Values estimated by a neural network for possibly hypothetical materials (not first-principles results).

Within ML-r2SCAN meta-GGA, TbPdSb in P6_3/mmc is found to have an imaginary part of the interband dielectric function at 2 eV of 21.3.